These calculated values have been blurred a little, so none is exact.

The approximate HSE06 number for the metastable E(4+/3+) - E_VBM of lanthanum substituting for hafnium complexed with sulfur substituting for oxygen in baddeleyite-type HfO2 (remark: the host may rearrange around La_Hf–S_O(+3); a level of La_Hf–S_O may be missing) is 0.5 eV.
The complex binding energy for neutral defects (> 0 is attractive) for Li on Zn's site next to N on O's site in wurtzite ZnO (P63mc) (remark: a level of Li_Zn(0) may be missing; Li_Zn probably holds its hole too weakly here), according to approximate HSE06, is about 0.89 eV.
At the approximate PBE0 level, the E(3+/2+) - E_VBM for C on N's site next to a vacancy of Al in wurtzite AlN (P63mc) (remark: C_N–v_Al(+3) can rearrange into a lower defect; C_N–v_Al(+3) may not be converged; C_N–v_Al(+2) can rearrange into a lower defect; C_N–v_Al(+2) may not be converged; C_N–v_Al can rearrange into a lower defect) is about 1.66 eV.
If you need the complex binding energy for neutral defects (> 0 is attractive) for beryllium substituting for gallium complexed with iron substituting for gallium in GaN, approximate HSE06 gives about -0.19 eV.
As for a boron-on-nitrogen antisite defect complexed with a boron-on-nitrogen antisite defect in hexagonal BN (remark: B_N(+1) may not be converged), the complex binding energy for B(N)[0] + B(N)[+] ⇌ (B(N)–B(N))[+] (> 0 is attractive) with approximate PBE0 comes out at about 3.35 eV.
This section concerns the Sn_Si defect at film site 11 of Si/a-Ti0.62Si0.38 interface sample 2 (coordination environment: 6 Ti, 2 Si), whose Φ_Bn shift in approximate HSE06 + SOC is -0.16 eV.
Applied to nitrogen substituting for oxygen complexed with strontium substituting for hafnium in orthorhombic HfO2 (Pca2_1), approximate r2SCAN gives the E(+/0) - E_VBM as 1.3 eV.
In the approximate PBE0 description of nitrogen substituting for oxygen complexed with tantalum substituting for hafnium in monoclinic ZrHfO4 (Pc, an ordered alloy) (remark: some electrons of N_O–Ta_Hf(-4) may be the host's own), the E(2−/4−) - E_VBM is 5.61 eV.
The value we adopt for the approximate r2SCAN site energy w.r.t. the main interface site (substituting for As, 4th GaAs atomic layer) of N in place of As at the interface of In0.25Ga0.75As on GaAs(001) (1.56×10¹⁴ per cm²) is about 0.16 eV.
In the case of Al migration by the interstitial mechanism in InP (F-43m, zinc-blende, charge +3), the migration barrier for 3D percolation from approximate HSE06 is 1.20 eV.
The approximate r2SCAN (VASP, relaxed) prediction for the Φ_Bn shift of the Ga-on-Si substitution with 1 Ti, 2 Ge and 2 Si neighbours at the a-Ti0.50(Si,Ge)0.50-on-Si0.5Ge0.5 contact (layer 1, site 1, sample 9) is about 0.11 eV.
In the case of ZrNCl monolayer/MoSi2(110) (remark: this method failed a lab check: a barrier's change between two contacts, against spectra), the n-type SBH from approximate r2SCAN+rVV10 with HSE06 band edges is about 0.15 eV.
